These calculated values have been blurred a little, so none is exact.

Modelling the (Ta_Hf + Si_Hf) complex in polar orthorhombic hafnia (Pca2₁, no. 29) (remark: some electrons of Si_Hf–Ta_Hf(-4) may be the host's own; the host may rearrange around Si_Hf–Ta_Hf(-4)) with approximate PBE0, one finds that the (4-/2-) level relative to the valence band maximum is 6.08 eV.
The approximate PBE0 prediction for the (2-/-) level relative to the valence band maximum of the (N_O + Be_Ga) complex in β-gallium(III) oxide (C2/m, no. 12) is about 3.54 eV.
The approximate hybrid DFT (HSE06) (2-/0) level relative to the valence band maximum for the (V_O + V_Hf) complex in o-hafnia (Pca2₁, no. 29) (remark: the host may rearrange around v_Hf–v_O(0)) is about 1.30 eV.
The (-/+) level relative to the valence band maximum for Hf on Si's site next to O on N's site in beta-Si3N4 (P63/m) (remark: the host may rearrange around Hf_Si–O_N(-1)), according to approximate hybrid DFT (HSE06), is about 4.0 eV.
